Machine-learning estimates, not calculations

Calculations on R-3m LiPb(10-11) on P21/c HfO2(10-1) with ML-r²SCAN+rVV10 (remark: this method failed a lab check: work of separation) yield a work of separation of 1.47 J/m².
With ML-r²SCAN+rVV10, we obtain for hexagonal Mg(0001) on hexagonal Ti3Al(0001) a work of separation of 2.36 J/m².
Calculations on cubic Ta3Al2C(100) on hexagonal NbSe2(0001) with ML-r²SCAN+rVV10 yield a work of separation of 1.88 J/m².
With ML-r²SCAN+rVV10, we obtain for P63/mmc Ru(10-11) on Fm-3m LiF(100) (remark: this method failed a lab check: work of separation) a work of separation of 0.44 J/m².
With ML-r²SCAN+rVV10, we obtain for hexagonal Mo2GaC(10-12) on orthorhombic MoGe2(001) a work of separation of 3.09 J/m².
With ML-r²SCAN+rVV10, we obtain for Fm-3m Al(111) on Pnma Ni2Si(101) a work of separation of 3.2 J/m².
Calculations on hexagonal VP(10-10) on orthorhombic PbCl2(100) with ML-r²SCAN+rVV10 (remark: this method failed a lab check: work of separation) yield a work of separation of 0.77 J/m².
Calculations on cubic TbAs(100) on cubic ZnSe(100) with ML-r²SCAN+rVV10 (remark: this method failed a lab check: work of separation) yield a work of separation of 0.97 J/m².
Calculations on Fm-3m CoSi2(111) on P-6m2 LiPd(10-11) with ML-r²SCAN+rVV10 yield a work of separation of 2.77 J/m².
Calculations on Fm-3m ScS(100) on P-6m2 MoP(10-10) with ML-r²SCAN+rVV10 yield a work of separation of 2.27 J/m².
Calculations on cubic Pd(111) on orthorhombic BiCuS2(001) with ML-r²SCAN+rVV10 (remark: this method failed a lab check: work of separation) yield a work of separation of 1.67 J/m².
With ML-r²SCAN+rVV10, we obtain for cubic Mo3Ga(110) on rhombohedral CaMgC2O6(10-11) (remark: this method failed a lab check: work of separation) a work of separation of 0.9 J/m².